# ML estimates for real and hypothetical materials (not first-principles results)

compound & symmetry & system & theory & remark & result \\
\hline
TlSbO3 & P21/m, no. 11 & - & ML-r²SCAN+rVV10 & - & effective mass of electrons 0.70 m_e \\
Hf3SiO8 & I-42m & Nb on Hf's site & ML-DD-RSH-CAM & further charges may be stable & E(-/0) - E_VBM 4.99 eV \\
Rh4LiBi intermetallic & Pmn21, no. 31 & (120) slab & ML-RPBE & - & CO adsorption energy (RPBE) -2.09 eV \\
Cmcm ZrGe2(010) on R-3c LaAlO3(10-14) & - & - & ML-r²SCAN+rVV10 & this method failed a lab check & work of separation W_sep 1.74 J m-2 \\
lanthanum magnesium arsenide (La6Mg23As) & Fm-3m, no. 225 & neutral As vacancy (VAs), As-rich chemical potentials & ML-r2SCAN & - & formation energy 3.73 eV \\
CaFe12Ge4O27 & P-3, no. 147 & - & ML-r2SCAN & - & compression modulus 194 GPa \\
thallium tungsten oxide (Tl2WO4) & P-3m1, no. 164 & - & ML-HSE06 & - & predicted bandgap 4.21 eV \\
CoSi2 (110) [Fm-3m]/Pt2Si (101) [I4/mmm] junction, lattice match 3 & - & - & ML-r²SCAN+rVV10 & this method failed a lab check & work of separation W_sep 2.95 J m-2 \\
RbCaVS4 & C2/c & - & ML-r²SCAN+rVV10 & - & effective mass of a hole (m*h) 1.48 m_e \\
monolayer MoTe2 on Bi(01-12) & - & - & ML-r²SCAN+rVV10 & - & ideal work of separation (unrelaxed) 0.36 J m-2 \\
AgPF4 & P21/c, no. 14 & 300 K & ML-r²SCAN+U & - & phonon thermal conductivity of the isotopically pure crystal 0.67 W/m·K \\
amorphous SiC (atomic ratio Si:C = 58:42, ρ = 2.255 g/cm³) & - & - & ML-r²SCAN+rVV10 & a learned potential made the glass & E-modulus 148 GPa \\